| Formula | Symmetry | System | Method | Remark | Result |
|---|---|---|---|---|---|
| Hf7SiO16 | F-43m | - | ML-r²SCAN | - | shear modulus μ 70 GPa |
| monolayer arsenene on Ru(10-10) | - | - | ML-r2SCAN+rVV10 | - | Wad (unrelaxed) 3.56 J/m² |
| amorphous SiO2/HfO2 with an oxide layer of 75% Rb and 25% Ba | - | - | ML-r²SCAN | a learned potential made the glass; this method failed a lab check; the HfO2 is largely crystalline | ΔVth -2.050 V |
| Ba2Cu3O5 | Cmmm, No. 65 | Ba_i diffusion, ion charge: 2, path: the easiest | ML-r2SCAN on a learned potential's paths | - | migration energy 1.60 eV |
| amorphous Si0.9Zn0.1O1.9/Si insulator-semiconductor interface | - | - | ML-r2SCAN with hybrid band edges | a learned potential made the glass; this method failed a lab check | CBO (insulator relative to the semiconductor) 2.58 eV |
| Gd2LuTiO5N | Cmc21 | - | ML-r²SCAN | without LO-TO splitting | ω_max(Γ) 811 1/cm |
| SrCaMgF6 | P-31c, No. 163 | - | ML-r²SCAN | - | effective mass of holes 16.5 m_0 |
| melt-quenched amorphous Se79S14Sr7 | - | - | ML-r2SCAN+rVV10 | a learned potential made the glass | Young's modulus E 13.1 GPa |
| interface between PtSi and GaN (000-1) | - | - | ML-r²SCAN | - | interfacial energy γ 1.09 J/m² |
| single-layer PtSe2 contacted by Pt3Sn (111) | - | - | ML-r2SCAN+rVV10 with HSE06 band edges | this method failed a lab check | φBn 0.95 eV |
| In0.625Al0.25Ga0.125P/GaP0.5As0.5 heterojunction on In0.0625Al0.9375As(001) | - | - | ML-HSE06 with spin–orbit coupling | this method failed a lab check | VBO (first layer relative to the second layer) -0.48 eV |
| V6MoS14(11-20) slab | P63/m, No. 176 | - | ML-r2SCAN+rVV10 | - | surface formation energy 0.75 J/m² |
| Im-3m Nb(110) on Fd-3m ZnAl2O4(100), fit 2 | - | - | ML-r2SCAN+rVV10 with HSE06 band edges | this method failed a lab check | φBn 1.97 eV |
| P6/mmm MgB2(10-11) on I-42d AgGaS2(110) | - | - | ML-r2SCAN+rVV10 | this method failed a lab check | work of separation 1.45 J/m² |
| ThZr2N4 | Fd-3m | - | ML-r2SCAN+rVV10 | - | K0 194 GPa |
| amorphous SiO2–CaMo interface | - | - | ML-r²SCAN | a learned potential made the glass; this method failed a lab check | EWF 3.02 eV |
| β-Ga1.25Al0.75O3/β-Al1.5In0.25Ga0.25O3 heterojunction on β-Al0.25In0.25Ga1.5O3(−201) | - | - | an ML model of a dielectric-dependent hybrid with spin–orbit coupling | this method failed a lab check | VBO (first layer relative to the second layer) 0.12 eV |
| Ta2Co3Ru3 | Pmmm | - | ML-r²SCAN | - | shear modulus μ 111 GPa |
| interface between Ga (010) and ZnWO4 (010) | - | - | ML-r2SCAN+rVV10 with HSE06 band edges | - | φBn 0.47 eV |
| Ga0.5In0.5Sb/In0.8125Al0.1875As0.6875Sb0.3125 heterojunction on GaSb(001) | - | - | ML-HSE06 with spin–orbit coupling | this method failed a lab check | CBO (second layer relative to the first layer) -0.46 eV |
| melt-quenched amorphous Se39Ge32Te29 | - | - | ML-r2SCAN+rVV10 | a learned potential made the glass | energy of formation ΔEf -0.08 eV/atom |
| antifluorite Rh2P | - | single P ↔ Rh site swap, charge: 0 | ML-r²SCAN | - | E_f (close antisite pair) 5.63 eV |
| OCu3(001) slab | I4/mmm, No. 139 | - | ML-r²SCAN | - | surface formation energy 0.87 J/m² |
| arsenopyrite-type RhSb2 | - | - | ML-r²SCAN | - | direction-averaged phonon thermal conductivity of the isotopically pure crystal at 300 K from the Boltzmann transport equation with r2SCAN 16.2 W/m-K |